Within ML-r²SCAN, Hf–Sc–O–N glass (18.9 at.% Hf, 18.9 at.% Sc, 54.1 at.% O and 8.1 at.% N) (remark: a learned potential made the glass) is found to have a static dielectric constant of 21.4.

Within ML-r²SCAN, Ti26.5Ta5.8O67.6 glass (remark: a learned potential made the glass) is found to have a static dielectric constant of 29.2.

amorphous Si60Ti40 oxynitride with 54% N was studied in ML-r²SCAN (remark: a learned potential made the glass), where its static dielectric constant equals 13.6.

In28.3Hf6.2Ga4.3O61.2 glass was studied in ML-r²SCAN (remark: a learned potential made the glass), where its static dielectric constant equals 16.5.

Within ML-r²SCAN, amorphous B34Sn34In32 oxide (remark: a learned potential made the glass) is found to have a static dielectric constant of 12.0.

Within ML-r²SCAN, Zr19.2Zn11.6Nb5.4O63.7 glass (remark: a learned potential made the glass) is found to have a static dielectric constant of 22.1.

Within ML-r²SCAN, non-crystalline Se0.64Ti0.19Si0.09Te0.08 (remark: a learned potential made the glass) is found to have a static dielectric constant of 13.4.

Within ML-r²SCAN, TeS glass (atomic ratio Te:S = 17:83) (remark: a learned potential made the glass) is found to have a static dielectric constant of 8.4.

Sr–B–O–N glass (35.1 at.% Sr, 14.3 at.% B, 38.4 at.% O and 12.1 at.% N) was studied in ML-r²SCAN (remark: a learned potential made the glass), where its static dielectric constant equals 12.4.

non-crystalline Zn0.66Ge0.21Sn0.13O1.34 was studied in ML-r²SCAN (remark: a learned potential made the glass), where its static dielectric constant equals 12.3.

Within ML-r²SCAN, Si29.9Ge2Ga1.7O66.4 glass (remark: a learned potential made the glass) is found to have a static dielectric constant of 4.02.

Within ML-r²SCAN, GeSbTeSe glass (atomic ratio Ge:Sb:Te:Se = 30:19:18:33) (remark: a learned potential made the glass) is found to have a static dielectric constant of 27.5.

Al18.2Ge10.6La9.1O62.1 glass was studied in ML-r²SCAN (remark: a learned potential made the glass), where its static dielectric constant equals 12.1.

InAsSe glass (atomic ratio In:As:Se = 4:50:46) was studied in ML-r²SCAN (remark: a learned potential made the glass), where its static dielectric constant equals 13.3.

SiSbTeSe glass (atomic ratio Si:Sb:Te:Se = 22:24:20:34) was studied in ML-r²SCAN (remark: a learned potential made the glass), where its static dielectric constant equals 14.0.

Within ML-r²SCAN, Sn17.5Al15.3In3.6O63.5 glass (remark: a learned potential made the glass) is found to have a static dielectric constant of 12.5.

Within ML-r²SCAN, Si25.4Y6.2Ti2.7O65.6 glass (remark: a learned potential made the glass) is found to have a static dielectric constant of 6.56.

Within ML-r²SCAN, amorphous Ge18Sb12Te61Se9 (remark: a learned potential made the glass) is found to have a static dielectric constant of 30.0.

In24.3Sn11.2Ge1.9O62.6 glass was studied in ML-r²SCAN (remark: a learned potential made the glass), where its static dielectric constant equals 15.5.

Within ML-r²SCAN, GaGeTeSe glass (atomic ratio Ga:Ge:Te:Se = 20:24:39:17) (remark: a learned potential made the glass) is found to have a static dielectric constant of 18.9.

Within ML-r²SCAN, amorphous In71Si16Sn13 oxide (remark: a learned potential made the glass) is found to have a static dielectric constant of 14.0.

Within ML-r²SCAN, amorphous Si64Ta24Mg12 oxide (remark: a learned potential made the glass) is found to have a static dielectric constant of 6.66.

Within ML-r²SCAN, amorphous W78Ga22 oxynitride with 25% N (remark: a learned potential made the glass) is found to have a static dielectric constant of 12.7.

SiC:H glass (31 at.% Si, 43 at.% C and 26 at.% H, density 2.248 g/cm³) was studied in ML-r²SCAN (remark: a learned potential made the glass), where its static dielectric constant equals 7.8.

Within ML-r²SCAN, GeSiTe glass (atomic ratio Ge:Si:Te = 16:42:42) (remark: a learned potential made the glass) is found to have a static dielectric constant of 15.5.

Within ML-r²SCAN, Zn29Si7.5Ba4.4Ta3.1O56 glass (remark: a learned potential made the glass) is found to have a static dielectric constant of 11.9.

amorphous Si45K34P21 oxide was studied in ML-r²SCAN (remark: a learned potential made the glass), where its static dielectric constant equals 5.51.

Within ML-r²SCAN, Ge:H glass (72 at.% Ge and 28 at.% H, density 1.896 g/cm³) (remark: a learned potential made the glass) is found to have a static dielectric constant of 16.3.

Hf26.9Ta3Si3O67.2 glass was studied in ML-r²SCAN (remark: a learned potential made the glass), where its static dielectric constant equals 17.4.

Hf13.3Ti12.7Zr5.3Si2O66.7 glass was studied in ML-r²SCAN (remark: a learned potential made the glass), where its static dielectric constant equals 21.4.

Within ML-r²SCAN, Ta–Si–Al–O–N glass (18.2 at.% Ta, 11.4 at.% Si, 6.1 at.% Al, 38.6 at.% O and 25.8 at.% N) (remark: a learned potential made the glass) is found to have a static dielectric constant of 14.2.

Y18.7Zr9.9Nb6.7O64.7 glass was studied in ML-r²SCAN (remark: a learned potential made the glass), where its static dielectric constant equals 21.7.